Na2Ac2B2TeO10 (P21/c)
functional: ML-DFT (r2SCAN)
shear modulus: 39.4 GPa

Ca3CrCu5Sn2 (C2/m)
functional: ML-DFT (r2SCAN)
shear modulus: 32.8 GPa

Mn2MgPd4Zn (R-3m)
functional: ML-DFT (r2SCAN)
shear modulus: 43.7 GPa

Ho₂CO₄Te (Pbcm, orthorhombic)
functional: ML-DFT (r2SCAN)
shear modulus: 53 GPa

KC₄O₃N₂H₄I (P1̄, triclinic)
functional: ML-DFT (r2SCAN)
shear modulus: 5.7 GPa

HfI₃ (hafnium(III) iodide) (P2₁/m, monoclinic)
functional: ML-r2SCAN+rVV10
shear modulus: 11.7 GPa

Y8Zr2As3Se2S5 (R3m)
functional: ML-r2SCAN+rVV10
shear modulus: 57 GPa

Ni₁₆GaSi₃₁ (C2, monoclinic)
functional: ML-DFT (PBEsol)
shear modulus: 71 GPa

CsInTe₂ (Cmmm, orthorhombic)
functional: ML-DFT (r2SCAN)
shear modulus: 7.6 GPa

ScPt5 (C2/m)
functional: ML-DFT (r2SCAN)
shear modulus: 84 GPa

KCuZnTiSe₃S (Ama2, orthorhombic)
functional: ML-DFT (r2SCAN)
shear modulus: 10.4 GPa

ThNaPO (R-3m)
functional: ML-DFT (r2SCAN)
shear modulus: 42.6 GPa

WNbPdIr (Pmmm, orthorhombic)
functional: ML-DFT (r2SCAN)
shear modulus: 136 GPa

Mn₆CrGe₂B (P4mm, tetragonal)
functional: ML-DFT (r2SCAN)
shear modulus: 62 GPa

Co₃BeB₁₆ (P2/m, monoclinic)
functional: ML-DFT (r2SCAN)
shear modulus: 176 GPa

AgIn5Se8 (P-42m)
functional: ML-DFT (r2SCAN)
shear modulus: 14.4 GPa

F4GeSi3 (P2/c)
functional: ML-DFT (r2SCAN)
shear modulus: 11.9 GPa

Zr₂W (I4/mcm, tetragonal)
functional: ML-DFT-LDA
shear modulus: 33.2 GPa

CaTe2As2 (R-3m)
functional: ML-r2SCAN+rVV10
shear modulus: 17.9 GPa

Y₈AuIn₂ (P6₃/mmc, hexagonal)
functional: ML-DFT (r2SCAN)
shear modulus: 26.9 GPa

YCoSiN (P4/nmm, tetragonal)
functional: ML-DFT (r2SCAN)
shear modulus: 96 GPa

La2Al2Mg (P4/mbm)
functional: ML-DFT (r2SCAN)
shear modulus: 28.4 GPa

K₃Mo₂Cl₉ (potassium nonachlorodimolybdate(III)) (P2₁, monoclinic)
functional: ML-r2SCAN+U+rVV10
shear modulus: 7.7 GPa

Ta₄Pt₅Sn₄Ge (I4̄, tetragonal)
functional: ML-DFT (r2SCAN)
shear modulus: 64 GPa

Ba2YbCuP2 (P-43m)
functional: ML-r2SCAN+rVV10
shear modulus: 24.1 GPa

Zr₃Ge₅Si₂O₂₀ (C2/c, monoclinic)
functional: ML-DFT (r2SCAN)
shear modulus: 81 GPa

Ti2ZnGe4 (Cmcm)
functional: ML-DFT (r2SCAN)
shear modulus: 75 GPa

BaZr₃Sn₄Bi₂Au₂ (Cmmm, orthorhombic)
functional: ML-DFT (PBEsol)
shear modulus: 39.1 GPa

OTi₅Zn₄ (P4/mmm, tetragonal)
functional: ML-DFT (r2SCAN)
shear modulus: 69 GPa

Sm₃ReO₇ (Amm2, orthorhombic)
functional: ML-DFT (r2SCAN)
shear modulus: 67 GPa

Zr₁₀Nb₂P₂S₁₁ (Imma, orthorhombic)
functional: ML-r2SCAN+rVV10
shear modulus: 63 GPa

NiNb₄S₈ (P6₃/mmc, hexagonal)
functional: ML-r2SCAN+rVV10
shear modulus: 58 GPa